Estimates, from a fitted model

Each compound, then its ML-estimated thermal conductivity [W/(m K)]
Mg2YbAs2 3.57
Hf2Lu2S7 1.22
BaGa2SnTe6 0.55
Y4PH9O13 1.93
SnAgCo 22.0
GeNO4 3.17
CrS2 13.2
ZnMo0.3W0.7O4 2.26
GdSbPt 2.81
InSiS3 1.61
Zr3Bi4Pd3 2.29
Zn0.97Ba0.03O 16.8
ZnNaPSe4 1.18
NbNa5Te5 0.82
BeP2Si 65
Ga2SrGeS6 1.01
TlCl3 0.77
BeKBr3 0.76
HTmO2 (space group No. 225) 3.38
MoTl2Se4 0.57
MnLaSb (space group No. 216) 2.04
Ga0.9In0.1P 23.9
Ca2GeSe4 1.48
CoFeS 4.82